Machine-learning estimates, not calculations

Pbcn Mo2C(010) on Pnma GdAlO3(100) by ML-predicted r2SCAN+rVV10 (remark: this method failed a lab check: work of separation) => ideal work of separation (W<sub>sep</sub>) 2.3 J/m^2